Provenance: each value below was estimated by a machine-learned model emulating the named method, and none was calculated or measured. Some random noise has been added.

System: Au substituting for Ga in the first coordination shell of Na at a site normally held by Ga in GaAs; functional: estimated HSE06; defect-pair binding energy (all species neutral, positive for attraction): about 0.2 eV.
Using estimated HSE06, we find that the binding energy (drop in energy from two distant neutral defects to one neutral pair) for Nb at a site normally held by W next to the H-on-S substitution in bulk 2H-WS2 is 0.7 eV.
Result for P occupying one Si site where Y3Si5 meets SiGe(110) (remark: an idealized interface), estimated r2SCAN level, bulk-to-interface transfer energy (dopant energy at the best interface site minus that in the semiconductor): about -2.1 eV.
For the pair binding energy (energy of the isolated neutral defects minus that of the neutral pair) of an added W atom on top of the layer directly beside H on the Se sublattice in monolayer WSe2, estimated HSE06 yields 1.75 eV.
What does estimated r2SCAN give for the work of separation of ruthenium diboride-type RuB2(110) covered first with 0.55 ML of N and then with Ir(111) (remark: not checked against measurements)? 0.89 J/m2.
The estimated HSE06 binding energy for SiC (F-43m) containing Na on the Si sublattice and P occupying one C site as nearest neighbours (remark: all defects neutral) is 2.7 eV.
The estimated HSE06 result for the association energy (energy released on pairing, with all species neutral) of the Pd-on-Ge substitution directly beside Se at a site normally held by Ge in Ge (Fd-3m) is 2.24 eV.
When Nb at an interstitial site trapped by the Ge4V complex in Si (Fd-3m) is treated with estimated HSE06, the interstitial trapping energy (energy before capture minus energy after, neutral charge states throughout) is 2.6 eV.
The pairwise binding energy obtained with estimated HSE06 for the N_i defect and the S-on-Ge substitution side by side in Ge (Fd-3m) (remark: all defects neutral) is 1.97 eV.
What does estimated HSE06 give for the association energy (energy released on pairing, with all species neutral) of a vacancy left by a missing Hf atom with Co at an interstitial site as its nearest neighbour in polar orthorhombic HfO2? 8.8 eV.
Within estimated HSE06, the defect-defect binding energy for the Ge_Si substitutional defect with substitutional Be on the Si site as its nearest neighbour in silicon (remark: all defects neutral) comes to -0.1 eV.
Here the binding energy for the nearest-neighbour configuration of the Mo_i defect and N on the Ge sublattice in Ge (Fd-3m) (remark: all defects neutral) is given by estimated HSE06 as 2.9 eV.
What does estimated HSE06 give for the pairwise binding energy of one La atom in place of a host C atom in the first coordination shell of Cr substituting for C in C (remark: all defects neutral)? 3.2 eV.
With estimated HSE06, the association energy (energy released on pairing, with all species neutral) for a vacant Mg site with one Zn atom in an interstitial position as its nearest neighbour in MgO is 11.47 eV.
Within the estimated r2SCAN approximation, the best-site segregation energy for ZrC on Si(111) with As substituting for Si at the interface (remark: an idealized interface) takes the value about -1.0 eV.
The table lists the estimated HSE06 interstitial detachment energy (cost of moving the added interstitial far from the cluster, all species neutral) for the Li_i defect held at a vacancy whose nearest neighbours include three In in germanium as about 1.1 eV.
For the best-site segregation energy of an interstitial Li atom at an interface site in the Yb/Si(001) stack (remark: an idealized interface), estimated r2SCAN yields -0.10 eV.
The complex binding energy (sum of the two neutral formation energies minus that of the neutral pair) obtained with estimated HSE06 for a vacancy on the Y sublattice and Ge substituting for Y side by side in Y2O3 (Ia-3) is about 4.7 eV.
